Predictions of a model fitted to DFT (not first-principles results).

[ML-HSE] KAlSb4 (No. 62): predicted VBM–CBM gap = 0.83 eV
[ML-r²SCAN with HSE06 band edges] lanthanum scandate (LaScO3) (No. 167), oxygen monovacancy (remark: further charges may be stable): (0/+1) donor level above the valence band = 4.13 eV
[ML-HSE06 + SOC] In0.5625Al0.4375As/Cd0.1875Mg0.8125Se on InP(001) (remark: this method failed a lab check): VBO (first layer − the second layer) = 1.39 eV
[ML-HSE] In2MnWO8 (No. 65): predicted VBM–CBM gap = 2.32 eV
[ML-HSE] Zn5SnS6 (No. 12): E_form = -0.74 eV per atom
[ML-r²SCAN] Er2Al6ReB16N2 (No. 62): plasma energy ħω_p = 2.36 eV
[ML-r²SCAN] zincblende magnesium telluride(1 0 0) slab, from the bulk band edges: ionization potential (IP) = 6.95 eV
[ML-r²SCAN with HSE06 band edges] TiB/CdTe (001) Schottky contact (remark: this method failed a lab check): Φ_Bn = 0.43 eV
[ML-r²SCAN] NiZn/BP (110) Schottky contact: specific interfacial energy = 1.61 J/m^2
[ML-r²SCAN+rVV10] germanium disulfide (GeS2) (No. 72), neutral sulfur monovacancy, at the S-rich extreme: ΔE_f = 1.46 eV
[ML-r²SCAN with HSE06's shift] amorphous Sb8Te82S10 (remark: a learned potential made the glass; this method failed a lab check): predicted Tauc-plot optical bandgap = 0.50 eV
[ML-HSE06 + SOC] AlAs0.625P0.375/In0.125Al0.75Ga0.125P on GaAs(001) (remark: this method failed a lab check): VBO (first layer − the second layer) = 0.11 eV
[ML-r²SCAN+U] K3V(PO4)2 (No. 164): conduction-band effective mass = 4.8 m_0
[ML-r²SCAN+rVV10] Bi21Sb2Pt14Se8 (No. 38): shear modulus G = 25.2 GPa
[ML-HSE06 + SOC] junction between In0.25Ga0.75As0.875Sb0.125 and In0.1875Al0.8125As, (110) orientation, at the in-plane lattice constant of In0.25Ga0.75As (remark: this method failed a lab check): CBO (second layer − the first layer) = 0.57 eV
[ML-GGA-PBEsol] TiTcPb4Zn2(1 1 2) slab (No. 123): work function Φ = 4.06 eV
[ML-r²SCAN+rVV10] interface between Au (111) and LaScO3 (001) (orthorhombic perovskite structure) (remark: this method failed a lab check): separation work = 0.90 J/m^2
[ML-r²SCAN+rVV10 with HSE06 band edges] cubic NaBr (100)/tetragonal ScVO4 (110) interface: VBO (film − the substrate) = 1.66 eV
[ML-r²SCAN+rVV10] Pm-3m CsPbBr3(100) on P-31m BaSb2O6(11-20) (remark: this method failed a lab check): ideal work of separation (W_sep) = 0.74 J/m^2
[ML-r²SCAN+rVV10 with HSE06 band edges] hexagonal BN (0001)/vacancy-ordered double perovskite Cs2ZrCl6 (110) interface: VBO (film − the substrate) = 1.61 eV
[ML-DD-r²SCANH with spin-orbit coupling] Sr3SnS5 (No. 62): predicted VBM–CBM gap = 3.48 eV
[ML-r²SCAN+rVV10] Rb2Hf2USe6 (C2/m): plasma energy ħω_p = 1.43 eV
[ML-r²SCAN] Ca9Mg3Be8Si4N16O4 (No. 183): r2SCAN-BTE orientationally averaged lattice thermal conductivity at 300 K in the isotopically pure limit = 7.8 W m-1 K-1
[ML-HSE] Cs2InGaIrF11 (No. 1): predicted VBM–CBM gap = 3.84 eV
[ML-r²SCAN+rVV10] SrHgGeSe4(0 1 1) slab (No. 43): specific surface energy = 0.44 J/m^2
[ML-HSE06 + SOC] junction between Hg0.5Zn0.5S and GaAs0.0625Sb0.9375, (001) orientation, at the in-plane lattice constant of InP (remark: this method failed a lab check): VBO (first layer − the second layer) = -1.51 eV
[ML-r²SCAN] amorphous Ga38.8K2O59.2 (remark: a learned potential made the glass): low-frequency dielectric constant = 10.8
[ML-r²SCAN] ScRe2B4(0 1 0) slab (No. 71): work function Φ = 4.24 eV
[ML-r²SCAN+rVV10] RbNp2VSb2S11 (Cm), neutral Rb vacancy, Rb-rich: ΔE_f = 4.10 eV
[ML-r²SCAN+rVV10, averaged at 300 K] ordered Mg0.5Cd0.5F2 (No. 36): mean hole effective mass m_h* = 6.2 m_0
[ML-PBEsol+U] SiRuO4 (No. 146): high-frequency dielectric constant ε_∞ = 9.0
[ML-r²SCAN] MgCuBeSiSe4 (No. 82) (remark: without LO-TO splitting): highest-frequency Γ mode without LO–TO splitting = 475 cm^-1